These calculated values have been blurred a little, so none is exact

Q: What does approximate r²SCAN give for the C–vacancy pair moving on the N sublattice in cubic titanium(III) nitride (TiN) (Fm3̄m) (rock-salt)?
A: The three-dimensional migration energy is 3.95 eV.

Task: estimate the approximate HSE06 result for Si on Ge's site next to a vacancy of Ge in alpha-quartz GeO2 (P3121) (remark: Si_Ge–v_Ge(0) has rearranged away from the named sites; the host may rearrange around Si_Ge–v_Ge(0); Si_Ge–v_Ge can rearrange into a lower defect; v_Ge can rearrange into a lower defect).
Answer: E_bind (E_F at midgap, positive means attraction) 0.28 eV